Note: every value here is a machine-learned estimate of the named method's result; none was calculated or measured. Some random noise has been added.

Property: defect binding energy (pair and separate parts all uncharged, positive means bound); system: the nearest-neighbour pair of a single Ca atom replacing W and a single Fe atom replacing W in monolayer WS$_2$; surrogate hybrid DFT (HSE06) value: about 1.3 eV.
Property: binding energy (positive if they attract) (between neutral defects); system: a defect pair of a La-for-In substitution and a vanadium interstitial defect in InGaZnO₄ (P2/m, no. 10, alloy in an ordered configuration); surrogate hybrid DFT (HSE06) value: 0.69 eV.
Our surrogate hybrid DFT (HSE06) estimate of the complex binding energy for neutral pair from neutral constituents (> 0 is attractive) for a hafnium–hydrogen defect pair (Hf_i–H_As) in GaAs is 2.58 eV.
For the Cu (001)/TaSi$_2$ (0001) (C40 type) junction incorporating O impurities at 9.3e14 cm⁻² (remark: this method has passed no lab check, and failed one on pairs that react), the work of adhesion (energy per area to part the interface into relaxed surfaces, leaving the impurity where the energy is lower) expected from surrogate r²SCAN+rVV10 is 1.2 J/m2.
